## Fm-3m Al(111) on Fd-3m ZnGa2O4(111), fit 2
ML-r2SCAN+rVV10 results
remark: this method failed a lab check
work per unit area to separate the interface into two free surfaces: 2.52 J/m2

## orthorhombic W2C(010) deposited on cubic BaSnO3(100)
ML-r2SCAN+rVV10 results
remark: this method failed a lab check
work per unit area to separate the interface into two free surfaces: 3.27 J/m2

## tetragonal NbPd3(001) deposited on scheelite-type SrZnF4(001)
ML-r2SCAN+rVV10 results
remark: this method failed a lab check
work per unit area to separate the interface into two free surfaces: 1.75 J/m2

## orthorhombic BaI2(100) deposited on rhombohedral InGaZnO4(11-20)
ML-r2SCAN+rVV10 results
remark: this method failed a lab check
work per unit area to separate the interface into two free surfaces: 0.52 J/m2

## P21/m ZrSe3(001) on P42/n Ag4SiO4(101)
ML-r2SCAN+rVV10 results
remark: this method failed a lab check
work per unit area to separate the interface into two free surfaces: 0.57 J/m2

## P63mc CdS(10-10) on P-3m1 CaMg2Sb2(0001)
ML-r2SCAN+rVV10 results
remark: this method failed a lab check
work per unit area to separate the interface into two free surfaces: 0.78 J/m2

## cubic Ge(100) deposited on tetragonal CaHI(001)
ML-r2SCAN+rVV10 results
remark: this method failed a lab check
work per unit area to separate the interface into two free surfaces: 0.25 J/m2

## hexagonal WN(10-10) deposited on cubic K2PdCl6(111)
ML-r2SCAN+rVV10 results
remark: this method failed a lab check
work per unit area to separate the interface into two free surfaces: 0.44 J/m2